Rough figures, taken from calculations and perturbed at random.

Result for gallium in nickel at 450 K, approximate r²SCAN level, strongest segregation energy: -0.17 eV.
Question: For F solute in hcp Co at 550 K, what is the strongest segregation energy in approximate r²SCAN? Answer: about -0.68 eV.
The strongest segregation energy that approximate r²SCAN assigns to sodium in molybdenum at 550 K is about -1.26 eV.
The value we adopt for the approximate r²SCAN strongest segregation energy of magnesium in cobalt at 400 K is about -0.90 eV.
The strongest segregation energy that approximate r²SCAN assigns to Ga in Ti at 750 K is about 0.0 eV.
The strongest segregation energy for Au in Ru at 900 K, according to approximate r²SCAN, is about -0.97 eV.
